# Surrogate-model predictions for real and hypothetical materials (not first-principles results)

With ML-r²SCAN+rVV10, we obtain for a neutral missing O atom (V_{O}) in Bi2TeO2 (I41md, no. 109) (O-rich chemical potentials) a formation energy of 3.14 eV.
Calculations on the (211) V6GaGe surface (Pm-3, no. 200) with ML-RPBE yield an adsorption energy of CO by RPBE of -2.52 eV.
With ML-r²SCAN, we obtain for Cr/3C-SiC(100) an interface energy of 2.36 J/m².
Calculations on ThOTe (P4/nmm, no. 129) with ML-r²SCAN+U yield an electron effective mass of 0.47 electron masses.
With ML-r²SCAN+U, we obtain for CaU2O6 (Immm) an electron effective mass of 3.9 electron masses.
With ML-r²SCAN, we obtain for FeAl on amorphous Al2O3 (remark: a learned potential made the glass) a unrelaxed work of separation of 1.60 J/m².
Calculations on Li2CoGeS4 (Pc, no. 7) with ML-r²SCAN yield an electronic permittivity by r2SCAN of 5.12.
With ML-r²SCAN with HSE06 band edges, we obtain for an interstitial H atom (H_{i}) in Sr2TmNbO6 (Fm-3m, no. 225) (under the most favorable growth conditions for the defect) (remark: further charges may be stable) a formation energy with Fermi level in mid gap of 0.62 eV.
With ML-r²SCAN+U, we obtain for CrCuAg6F15 (P-1) (at 300 K) an isotopically pure lattice thermal conductivity of 0.84 W/(m K).
With ML-r²SCAN, we obtain for the (112) Th5SbTe4 surface (P4/mmm, no. 123) a work function of 3.01 eV.
Calculations on monolayer WS2 contacted by HfN(100) with ML-r²SCAN+rVV10 yield a unrelaxed work of separation of 1.25 J/m².
With ML-r²SCAN, we obtain for La2MgCo3Ge4 (P-4m2) a formation energy of -0.50 eV per atom.
With ML-r²SCAN+rVV10 with HSE06 band edges, we obtain for trigonal Si3N4(10-10) on top of tetragonal HfO2(100) a valence offset (film less substrate) of 2.00 eV.
Calculations on Ba4GaBr3 (Amm2) with ML-HSE06 yield a predicted band gap of 0.00 eV.
With ML-HSE06, we obtain for RaLuAgS3 (C2/m) a predicted band gap of 1.86 eV.
Calculations on the orthorhombic PtSi(011)/cubic CdF2(111) interface with ML-r²SCAN+rVV10 with HSE06 band edges (remark: this method failed a lab check) yield an electron barrier of 0.27 eV.
With ML-r²SCAN+rVV10 with HSE06 band edges, we obtain for defect chalcopyrite ZnIn2Se4(100) on top of kesterite Cu2ZnSnS4(100) a valence offset (film less substrate) of -0.43 eV.
Calculations on Fm-3m PbF2(110) on Pnma Sr3SiO(010) with ML-r²SCAN+rVV10 (remark: this method failed a lab check) yield a work of separation of 1.64 J/m².
With ML-r²SCAN+U, we obtain for NbOF (Pmn21, no. 31) a predicted band gap of 0.42 eV.
With ML-r²SCAN+rVV10, we obtain for Cs8Rb3LiMn3PbBr20 (P21/c, no. 14) a hole mass of 10.9 m_e.
With ML-r²SCAN, we obtain for SrCo2Cu2Ni2Au (P4/mmm, no. 123) a plasma frequency of 4.11 eV.
With ML-r²SCAN+rVV10, we obtain for KAc3GeTe3 (I4132, no. 214) a formation energy of -1.57 eV per atom.
With ML-r²SCAN, quasi-harmonic to first order, we obtain for Y5GeBi5 (C2/m, no. 12) a mean linear thermal expansion at 300 K by r2SCAN of 12.2 10⁻⁶/K.
With ML-r²SCAN with HSE06's shift, we obtain for non-crystalline Fe-S-Se (27 at.% S and 25 at.% Se, balance Fe) (remark: a learned potential made the glass; this method failed a lab check) a predicted Tauc gap of 2.06 eV.
Calculations on non-crystalline Ga-Zn-Al-O (cation ratio Ga:Zn:Al = 73:17:10) with ML-r²SCAN+rVV10 (remark: a learned potential made the glass) yield a Young's modulus of 112 GPa.
Calculations on ScPd/Si(100), with C segregation with ML-r²SCAN yield an interface energy of 0.43 J/m².
Calculations on the (100) surface of CsSrBr3 (Pm-3m) with ML-r²SCAN+rVV10 yield a surface energy of 0.26 J/m².
With an ML model of the study of a defect (r²SCAN+rVV10, against HSE06's band edges), we obtain for Li on Be's site in MgBe12C5N2 (R-3m) (remark: further charges may be stable) a defect's formation energy in mid-gap, under the growth that favours it of -0.06 eV.
With ML-r²SCAN, we obtain for CsRb4F5 (C2/m, no. 12) a bulk modulus of 27.0 GPa.
Calculations on non-crystalline Ta-Si-O (cation ratio Ta:Si = 63:37) with ML-HSE06 (remark: a learned potential made the glass) yield a predicted gap with tail states of 4.92 eV.
Calculations on a Cr dopant on a Ga site (Cr_{Ga}) in K6Na3GaSb4 (P63/mmc, no. 194) with ML-HSE06 (remark: further charges may be stable) yield a transition level above valence band (+1/0) of 0.09 eV.
With ML-r²SCAN+rVV10, we obtain for Re(0001) on a tetragonal zirconia-type HfO2(001) substrate (remark: this method failed a lab check) a work of separation of 1.56 J/m².